Surrogate-model predictions

surrogate HSE06 run on monoclinic HfO2, diffusing Si interstitials in charge state 0 finished: activation energy for migration = 2.31 eV
ML-HSE06 run on alpha-Al2O3 (R-3c), Li substituting for Al beside a Be atom occupying an Al site (remark: shallow levels aren't counted) finished: -1/-2 level, VBM-referenced = 1.83 eV
ML-predicted HSE06 run on 4H-SiC, Sc substituting for Si next to an O atom at an interstitial site finished: energy lowering upon pairing, Sc_Si(0) + O_i(0) → Sc_Si–O_i(0) = 1.33 eV
estimated HSE06 run on diamond cubic Si, nearest-neighbor pair of Pd replacing a Si atom and C replacing a Si atom (remark: shallow levels aren't counted) finished: transition level above valence band (0/-1) = 0.95 eV